Crystal; Symmetry; Case; Theory; Remark; Result
CsTbTe₂; R3̄m; N_Te; ML-HSE06 hybrid DFT; "further charges may be stable; 4f levels left out"; acceptor ionization energy (0/1-) 0.2 eV
Hf₂Co₂Ga; P4/mbm; V_Co⁰, cobalt chemical potential at its upper limit; ML-r2SCAN meta-GGA; -; E_f 0.9 eV
Ir; Fm-3m; dilute In solute; ML-r2SCAN meta-GGA; -; solution energy E_sol (elemental solute reference) 0.5 eV
TlCrO₄; Cmmm; -; ML-r2SCAN+U; without LO-TO splitting; highest optical phonon frequency at Γ 764 1/cm